Surrogate-model predictions

With ML-HSE06, we obtain for Ca substituting for In next to substitutional Zn on the In sublattice in bixbyite In2O3 a binding energy, neutral complex from neutral partners of 1.09 eV. With estimated HSE06, we obtain for a complex of nitrogen replacing a carbon atom and an O_C substitution in diamond a complex binding energy for total charge 0 of 3.74 eV. Calculations on Mo on the Si site paired with a Li interstitial in 4H-SiC with ML-estimated HSE06 yield a binding energy (positive if they attract) (Mo_Si(-1) + Li_i(+1) + e⁻ → Mo_Si–Li_i(-1)) of 1.24 eV. Calculations on a complex of Mn in place of one Al atom and substitutional Ta on the Al sublattice in wurtzite AlN with estimated HSE06 (remark: shallow levels aren't counted) yield a +3/+2 level relative to the VBM of 0.25 eV. With ML-estimated HSE06, we obtain for the Cl interstitial next to one P atom in place of a host Ge atom in quartz-type GeO2 a complex binding energy with E_F at the host's own trapped hole's level of -0.58 eV. Calculations on the Te_O–V_O complex, q = +2 in bixbyite Sc2O3 with ML-HSE06 yield a migration barrier of 2.56 eV. Calculations on an extra, interstitial Cr atom beside substitutional Li on the Si sublattice in α-quartz SiO2 with ML-HSE06 yield a binding energy (positive if they attract) (Li_Si(-1) + Cr_i(+1) → Li_Si–Cr_i(0)) of 4.7 eV. Calculations on the C_O-Na_i pair in β-Ga2O3 in C2/m with ML-estimated HSE06 (remark: shallow levels aren't counted) yield a ε(+1/-1) referenced to the valence band edge of 3.32 eV.